Neural-network predictions for materials that may not exist:

WBP glass (atomic ratio W:B:P = 80:12:8) / ML-r2SCAN (remark: a learned potential made the glass; the modulus is about 15% above a fully relaxed glass's) / Young's modulus 239 GPa
Y5Sn4 [Pnma, orthorhombic], (100) facet / ML-RPBE / adsorption energy of O by RPBE -2.80 eV
C8H6AgN3O2 [P2_1/c, monoclinic] / ML-r2SCAN+rVV10 / mean electron mass 4.5 electron masses
CaPb2Bi2 [Cmcm, orthorhombic] / ML-r2SCAN / predicted band gap 0.00 eV
CaF2 (111)/tetragonal MoO2 (101) stack / ML-r2SCAN+rVV10 (remark: this method failed a lab check) / work of separation 1.12 J/m²
LaMg2Ir5O11 [Cmcm, orthorhombic] / ML-r2SCAN / hole mass 2.08 m_e
Mg2SnGeN4 [Pmn2_1, orthorhombic] / ML-HSE06 / predicted band gap 2.68 eV
Hf22.5In5.2W4.9O67.4 glass / ML-r2SCAN+rVV10 (remark: a learned potential made the glass) / formation energy -3.18 eV/atom
Zn8TeSe6S [P3m1] / ML-r2SCAN+rVV10 / energy of formation -0.80 eV per atom
ZnGa [P2_13, cubic] / ML-r2SCAN / resistivity at 300 K 11.5 μΩ cm
Y2MoO5 [I4/m, tetragonal] / ML-HSE06 / electronic permittivity 4.85
Bi2Te2Se (0001)/InP (110) / ML-r2SCAN+rVV10 with HSE06 band edges / valence offset (film less substrate) -0.12 eV